Rough figures, taken from calculations and perturbed at random

{"compound": "cubic silicon carbide (SiC)", "space_group": "F-43m", "system": "Fe interstitial migration, 3C, neutral, unpaired electrons: 2", "method": "approximate HSE06", "migration barrier (in all three dimensions) [eV]": 2.75}
{"compound": "monoclinic ZrO2", "space_group": "P21/c", "system": "Mg on Zr's site next to Nb on Zr's site", "method": "approximate HSE06", "transition level above valence band (-1/-2) [eV]": 4.03}
{"compound": "monoclinic HfO2", "space_group": "P21/c", "system": "Zr on Hf's site next to interstitial H", "method": "approximate HSE06", "binding energy (positive if they attract) (between neutral defects) [eV]": 0.22}
{"compound": "β-Ga2O3", "space_group": "C2/m", "system": "Cl on O's site next to S on O's site", "method": "approximate HSE06", "remark": "Cl_O–S_O(+5) may not be converged; S_O(+4) may not be converged; the host may rearrange around S_O(+4)", "binding energy (positive if they attract) (Cl_O(+1) + S_O(+4) → Cl_O–S_O(+5)) [eV]": -0.99}